monoclinic La₂CaGeO₆ [P2₁/c, no. 14], temperature: 300 by ML-DFT (r2SCAN) -> lattice contribution to the thermal conductivity at room temperature (directional average, single isotope per element, r2SCAN + BTE) 3 W/(m·K)
tetragonal Ba₂CaAg₂ [P4/mbm, no. 127] by ML-DFT-PBEsol -> intrinsic resistivity at 300 K 64 μΩ cm
rhombohedral ZrNi₄Cu₁₁ [R3̄m, no. 166], (0001) slab by ML-RPBE -> O adsorption energy (RPBE) -0.1 eV
amorphous Ga₂₉Se₄₉S₂₂ (at.%) by ML-DFT (r2SCAN) (remark: a learned potential made the glass) -> static dielectric constant 11